Neural-network predictions:

| compound | space group | system | theory | remark | result |
|---|---|---|---|---|---|
| cubic HfV2O7 | Pa-3 | Au_V | ML-HSE06 | further charges may be stable | charge-state transition level (−1/0) referenced to the VBM 2.09 eV |
| L21 SmCu2In(111) surface | - | - | ML-r2SCAN | - | surface energy per unit area 1.33 J/m^2 |
| Ni7Si3(001) surface | C2/m | - | ML-RPBE | - | E_ads of CO (RPBE) -1.42 eV |
| Ag2TiS3 | P21/c | - | ML-r2SCAN | without LO-TO splitting | highest Γ-point phonon frequency 372 cm-1 |
| a-Zr58Ge23As19 | - | - | ML-r2SCAN+rVV10 | a learned potential made the glass | ρ 6.46 g/cm³ |
| Hf5Mo3O19 | P42/mnm | Re_Mo, at the allowed chemical potentials that minimize its formation energy | ML-r2SCAN with HSE06 band edges | further charges may be stable | defect formation enthalpy with the Fermi energy at midgap 0.36 eV |
| Rh2Ir6Zn3Si2 | P-6m2 | - | ML-r2SCAN, quasi-harmonic to first order | - | average linear CTE at room temperature (r2SCAN) 8.5 ×10⁻⁶ K⁻¹ |
| BiAsSe3 | Pnma | - | ML-r2SCAN+rVV10 | - | me* 0.252 m_e |
| LiAlGe | F-43m | Pr on Li's site | ML-r2SCAN with HSE06 band edges | further charges may be stable; 4f levels left out | charge-state transition level (0/+1) referenced to the VBM 0.34 eV |
| BiAs3O9 | C2/c | H_i | ML-DD-RSH-CAM | further charges may be stable | charge-state transition level (0/+1) referenced to the VBM 4.60 eV |
| amorphous Si79Sr21 oxide | - | - | ML-r2SCAN | a learned potential made the glass | static dielectric constant 5.99 |
| amorphous Al64Si16B16Sr4 oxide | - | - | ML-r2SCAN | a learned potential made the glass | static dielectric constant 6.99 |
| Hf6MoWN12 | I-4m2 | - | ML-r2SCAN | - | mh 1.00 m_e |
| a-Te0.81Nb0.19O1.942N0.102 | - | - | ML-r2SCAN with HSE06's shift | a learned potential made the glass; this method failed a lab check | predicted band gap energy by the Tauc method 3.43 eV |
| SnPtS4 | C2/m | - | ML-r2SCAN+rVV10 | - | bulk elastic modulus 44.1 GPa |
| bcc Mo | - | Zn in dilute solid solution | ML-r2SCAN | - | ΔH_sol (elemental solute reference) 0.47 eV |
| YVF5 | C2/c | temperature: 300 K | ML-r2SCAN+U | - | lattice thermal conductivity κ_pure of isotopically pure material 3.8 W/m·K |
| ScCu on top of α-Ga2O3(0001) | - | - | ML-r2SCAN | - | interface energy E_int -5.41 J/m^2 |
| Ag(001) on top of MnP-type PtSi(111) | - | - | ML-r2SCAN+rVV10 | this method failed a lab check | ideal work of separation (W_sep) 2.14 J/m^2 |
| two-layer CuCl(OH) slab | - | - | ML-r2SCAN+rVV10 | this method failed a lab check | interfacial work of separation 0.449 J/m^2 |
| BaP2O6(001) surface | Pnma | from the bulk band edges | ML-r2SCAN | - | ionisation energy 7.39 eV |
| amorphous 55.3SiO2·38.3SrO·6.4Sc2O3 | - | - | ML-r2SCAN | a learned potential made the glass | ΔE_form -3.20 eV atom⁻¹ |
| PrCaSbO | P1 | - | ML-r2SCAN | - | static dielectric constant 20.2 |
| Li-doped Ag at 600 K | - | - | ML-r2SCAN | - | Gibbs free energy of grain boundary segregation -0.09 eV |
| a-Si0.93Al0.07O0.108N1.238 | - | - | ML-r2SCAN+rVV10 | a learned potential made the glass | elastic modulus (E) 248 GPa |
| LiSrAs | P-6m2 | Sr on Li's site | ML-HSE06 | further charges may be stable | charge-state transition level (0/+1) referenced to the VBM 1.31 eV |
| Fe2CoSi | F-43m | (110) surface | ML-r2SCAN | - | r²SCAN adsorption energy of C 1.62 eV |
| Sr5Al2Ge3O14 | Pm | - | ML-HSE06 | - | predicted VBM–CBM gap 4.91 eV |
| Sc5Ge3(10-11) [P63/mcm] on GaSb(111)B [F-43m], lattice match 3 | - | - | ML-r2SCAN+rVV10 with HSE06 band edges | this method failed a lab check | n-type Schottky barrier height 0.55 eV |
| MnRhTiTe4 | Cmme | - | ML-r2SCAN | - | predicted VBM–CBM gap 0.00 eV |
| Mg4GaGe3 | Pmm2 | - | ML-r2SCAN | - | ΔEf -0.13 eV atom⁻¹ |
| CdSnS3 | C2/m | - | ML-r2SCAN+rVV10 | - | ΔEf -0.55 eV atom⁻¹ |